Learned estimates of DFT results for possibly hypothetical materials.

1. rhombohedral Cd2ScCr3Se8 (space group R-3m): ML-DFT (r2SCAN) phonon free energy Fph(100 K) 25.4 meV per atom
2. monoclinic calcium hexafluoroplatinate(IV) (space group C2): ML-DFT (r2SCAN) m*_DOS (electrons) 10.6 m₀